Rough figures, taken from calculations and perturbed at random.

When vanadium interstitial migration in ZnO (zinc(II) oxide) (charge state +2, unpaired electrons: 3) (remark: In r2SCAN a form with the displaced host atom further from the guest, or the host further rearranged, lies up to 0.2 eV below the lowest compact form; At the lowest form or the saddle a carrier is only weakly bound, and spreads over much of the supercell) is treated with approximate r2SCAN, the migration barrier in the (0 0 1) plane is 1.1 eV.
The table lists the approximate HSE06 barrier to migration in the [0 0 1] direction for Si migration by the interstitial mechanism in Ga2O3 (C2/m, β-phase, charge +4) (remark: In r2SCAN a form with the displaced host atom further from the guest, or the host further rearranged, lies up to 0.2 eV below the lowest compact form) as about 1.47 eV.
Entry for W migration by the interstitial mechanism in Ge (Fd-3m, diamond-cubic, charge 0) (remark: At the highest saddle the closed shell isn't the lowest electronic state; If the spin changes on the way, to 2 unpaired electrons, the barrier in r2SCAN in the smaller cell could be as low as 0.76 eV; If the spin changes on the way, to 4 unpaired electrons, the barrier in r2SCAN in the smaller cell could be as low as 0.84 eV): approximate HSE06 migration barrier in all three dimensions = about 1.2 eV.
The entry for the Cu–vacancy pair moving on the Ta sublattice in bcc tantalum metal records the approximate r2SCAN migration barrier in all three dimensions as about 1.34 eV.
What does approximate r2SCAN give for the migration energy barrier E_mig (for transport at least along [1 0 0]) of the Cl–vacancy pair moving on the S sublattice in bulk 2H-tungsten disulphide (charge state +1) (remark: At the highest saddle the closed shell isn't the lowest electronic state)? about 3.51 eV.
